ML-r2SCAN meta-GGA gives NaLa2TaWO9 [Amm2] a width of the largest phonon bandgap of 40 cm-1. ML-r2SCAN meta-GGA gives rubidium zinc fluoride (Rb6ZnF12) [R-3] a magnetic moment of 0.091 μ_B/atom. ML-r2SCAN+rVV10 gives Ba4IrPdRu2O12 [I4/m] a max. atomic moment of 1.28 μB. ML-r2SCAN meta-GGA predicts that BaY2Al3Zn2Ga4Si3 [I4mm] has an imaginary part of the interband dielectric function at 0.75 eV of 54. ML-r2SCAN meta-GGA gives lanthanum beryllium yttrium sulfide (La3BeYS7) [P63] (at 300 kelvin) a median phonon mean free path for heat conduction of 43 nm. ML-r2SCAN+rVV10 gives Y4GeSb2S [P2/m] a maximum plasma frequency of 2.21 eV. ML-r2SCAN meta-GGA gives the Sc-Zn-Ni compound Sc2ZnNi [Fm-3m] a second-order elastic constant C44 of 55.1 GPa. ML-r2SCAN+rVV10 gives terbium gallium selenide (Tb4GaSe3) [I4/mmm] a ρ of 8.05 g cm⁻³. ML-r2SCAN+rVV10 gives Ba4Si2O [I4mm] a ρ of 4.75 g cm⁻³. ML-r2SCAN meta-GGA gives As16Sb7 [I-43m] a R_min at the reflectivity dip of 50.0 %. ML-r2SCAN+rVV10 gives rubidium palladium oxide (Rb2PdO3) [P63/m] a predicted minimum direct energy gap of 1.25 eV. ML-r2SCAN meta-GGA gives GeCoPt2 [Pmmm] a figure of merit ρλ along the optimal transport axis of 14.8 ×10⁻¹⁶ Ω m². ML-r2SCAN+rVV10 and r2SCAN gives strontium gold bromide (SrAu2Br12) [C2] a maximum longitudinal piezoelectric stress coefficient of 0.10 C/m². ML-r2SCAN+U predicts that SiPdIrO6 [P-31c] has a mean sound speed of 4.23 km s⁻¹. ML-r2SCAN meta-GGA predicts that Sr4B11S20F [Cmc21] has an incompressibility K of 43 GPa. ML-r2SCAN meta-GGA predicts that Ti4CAs2 [Pbam] has a bare intraband plasma frequency ħω_p of 2.31 eV. ML-r2SCAN+rVV10 predicts that palladium tantalum selenide (Pd3TaSe4) [P-43m] has a reflectivity for light of wavelength 633 nm of 18.0 %. ML-r2SCAN meta-GGA predicts that the Ti-Pt-Ni-Rh compound TiPtNiRh [Pmmm] has a Debye temperature θD of 442 K. ML-r2SCAN meta-GGA predicts that Ba3CaTe2O9 [P-3m1] has a longitudinal sound velocity of 5.77 km s⁻¹. ML-r2SCAN meta-GGA gives La2SbPdAg [P4/nmm] a ρ of 7.61 g cm⁻³. ML-r2SCAN+rVV10 gives Zn9Sn2GeSb9 [C2/m] a total density of states (TDOS) at EF of 0.189 per eV per atom. ML-r2SCAN meta-GGA gives the La-Sr-Au compound LaSr4Au [P-62m] a N(EF) including spin-orbit coupling of 0.86 per eV per atom. ML-r2SCAN meta-GGA predicts that rubidium scandium oxide (RbScO2) [R-3m] (at 300 kelvin) has a median vg (heat carriers) of 3.37 km s⁻¹. ML-r2SCAN+U predicts that Ra2CoScO5 [P422] (at 300 K) has a lattice thermal conductivity κl in the c direction of 2.87 W m-1 K-1. ML-r2SCAN meta-GGA predicts that Ca3Al3In2 [P-62m] has a bare intraband plasma frequency ħω_p of 4.47 eV. ML-r2SCAN meta-GGA gives palladium-strontium amorphous alloy (82 at.% Pd and 18 at.% Sr) (remark: a learned potential made the glass) an average coordination number of 10.2. ML-r2SCAN with HSE06's shift predicts that a-Zr21.4Ti8.9Ta2.6O67.1 (remark: a learned potential made the glass; this method failed a lab check) has a n at 633 nm of 2.250. ML-r2SCAN+rVV10 gives GdH2ClO2 [P21/m] a F_vib including zero-point energy at 100 K of 134.9 meV/atom. ML-r2SCAN meta-GGA gives LiZn2As2HS8 [P21/c] a maximum polar-mode LO frequency ωLO of 1980 cm-1. ML-r2SCAN meta-GGA gives RhPd2Pt [P4mm] a maximum plasma frequency of 6.93 eV. ML-r2SCAN meta-GGA predicts that a neutral missing O atom (v_O) in C13H19ClO3 [P21] has a total magnetic moment change ΔM upon vacancy formation of 0.004 μB. ML-r2SCAN+rVV10 gives LiGa7SnSe7S5 [P212121] a second-order elastic constant C33 of 59 GPa.